Approximate values from a learned model for materials that may not exist (not simulated directly):

orthorhombic Fe4Si4Zr3 (Immm) was studied in ML-r²SCAN, where its ρ·λ equals 29 ×10⁻¹⁶ Ω m².
orthorhombic AuCd5Ti6 (Cmmm) was studied in ML-r²SCAN, where its DOS at EF with SOC equals 0.46 per eV per atom.
A neutral missing Te atom in triclinic Bi11HfTe18 (P1) was studied in ML-r²SCAN, where its vacancy-induced Δμ_tot equals 0.00 μ_B.
glassy In-Al-Hf-Sn-O (cation ratio In:Al:Hf:Sn = 49:26:15:10) was studied in ML-r2SCAN+rVV10 (remark: a learned potential made the glass), where its mean bond distance equals 2.06 Å.
tetragonal MgO2Pd3Sb4 (P-4m2) was studied in ML-r2SCAN+rVV10, where its real part of the relative permittivity at 633 nm equals 1.
Within ML-r2SCAN+rVV10, Sr6SnGeS8 (Pnma) is found to have a predicted volume deformation potential of the minimum direct band gap of 2.0 eV.
Within ML-r²SCAN, cubic CaCu4Y (F-43m) is found to have an ε″(633 nm) of 12.
Within ML-r2SCAN + spin-orbit coupling, triclinic GeK2O7SeTa2 (P1) is found to have a conduction-band spin splitting Δc of 14 meV.